These calculated values have been blurred a little, so none is exact.

Density functional theory with approximate r2SCAN puts the transition level above valence band (+3/+2) for B on N's site next to Mg on B's site in h-BN (P63/mmc) (remark: B_N–Mg_B(+3) may not be converged) at about 0.5 eV.
For reference, the approximate HSE06 binding energy (positive if they attract) (between neutral defects) for the (W_Hf + Sr_Hf) complex in monoclinic hafnium oxide (remark: the host may rearrange around Sr_Hf(0)) is 4.99 eV.
For the top of the highest hop in which the guest moves for Cl migration by the vacancy mechanism in SnO (P4/nmm, tetragonal, on O's site, paired with a vacancy of O, charge +1), the approximate r2SCAN value is 0.6 eV.
For V_Ag-mediated Pt_Ag diffusion in Ag (silver), the vacancy formation energy at the approximate r2SCAN level of theory is about 0.86 eV.
The short answer is that the approximate r2SCAN free energy of segregation to grain boundaries for oxygen in tantalum at 400 K is about -1.80 eV.
The approximate HSE06 data give the migration barrier (in all three dimensions) for C diffusing interstitially in Ge (germanium) (neutral, unpaired electrons: 2) as about 0.4 eV.
Checked the approximate r2SCAN unrelaxed work of separation for the crystalline Nb₃Ti–Al₂O₃ interface (remark: a learned potential made the glass) and got 3.4 J/m².
The unrelaxed work of separation that approximate r2SCAN assigns to the crystalline MoTiC₂–HfO₂ interface, with 2 O/nm² at the interface (remark: a learned potential made the glass) is about 2.94 J/m².
This section concerns a vacancy of As next to a vacancy of Ga in zinc-blende GaAs (F-43m) (remark: v_As can rearrange into a lower defect; v_Ga can rearrange into a lower defect), whose binding energy (positive if they attract) (between neutral defects) in approximate HSE06 is about 2.80 eV.
For Zn in place of Ge or Si at the interface of Si0.5Ge0.5 on Ge(001) (1.55×10¹⁴ per cm²) (remark: the alloy is an ordered stand-in), we find the approximate HSE06 energy relative to the main interface site (in place of Ge, in the interior of Ge) to be about -0.09 eV.
For reference, the approximate HSE06 binding energy (positive if they attract) (between neutral defects) for the (Hf_Ga + F_O) complex in monoclinic gallium oxide is about -0.8 eV.
